formula; functional; remark; density [g/cm³]
Nb38Ga24Sb14Se24 glass; ML-r2SCAN+rVV10; a learned potential made the glass; 6.62
Al0.56Sr0.4Zr0.04O0.745N0.384 glass; ML-r2SCAN+rVV10; a learned potential made the glass; 3.84
glassy Fe63Co18Al5B14; ML-r2SCAN; a learned potential made the glass; 7.39
glassy Fe56Ti31B13; ML-r2SCAN; a learned potential made the glass; 6.30
81.7TiO2·18.3Y2O3 glass; ML-r2SCAN+rVV10; a learned potential made the glass; 4.40
amorphous Si24Ge27Se49; ML-r2SCAN+rVV10; a learned potential made the glass; 3.97
Te0.55Nb0.45O1.999N0.15 glass; ML-r2SCAN+rVV10; a learned potential made the glass; 5.02
(Ta2O5)0.97(Al2O3)0.03 glass; ML-r2SCAN+rVV10; a learned potential made the glass; 7.37